Machine-learning estimates, not calculations

diamond, nearest-neighbour configuration of a single Mn interstitial and the Na_i defect by ML-estimated HSE06 (remark: shallow levels aren't counted) -> ε(+2/+1) − E_V 2.73 eV